Estimated by a model fitted to DFT

Within ML-HSE06, S occupying one O site and La occupying one Ga site side by side in β-Ga2O3 is found to have a binding energy (positive if they attract) (La_Ga(0) + S_O(+2) → La_Ga–S_O(+2)) of 0.25 eV.